compound & symmetry & functional & remark & result \\
\hline
Cs3P2F9 & P-421m & ML-HSE06 & - & estimated E_g 5.61 eV \\
film of Hf5Sn3 on InAlP2(110) & - & ML-r2SCAN & - & areal energy density of the interface -0.02 J/m2 \\
(010) Rb4BaSe3 surface & Cc, monoclinic & ML-RPBE & - & OOH adsorption energy (RPBE) 3.06 eV \\
amorphous SiO2/HfO2 with a mixed-oxide dipole layer (50% Be, 50% Ra) & - & ML-r2SCAN & a learned potential made the glass; this method failed a lab check; the HfO2 is largely crystalline & Vth change -0.669 V \\